Approximate values from a learned model for materials that may not exist (not first-principles results).

| crystal | space group | case | functional | remark | result |
|---|---|---|---|---|---|
| Sb₂Se₆Zn₃ | I-43m, cubic | - | ML-r2SCAN | - | electronic permittivity 7.6 |
| AlPO₄ (aluminum phosphate) | P3₁21, trigonal | N substitutional on O (N_O) | ML-r²SCAN with HSE06 band edges | further charges may be stable | transition level above valence band (0/-1) 3.7 eV |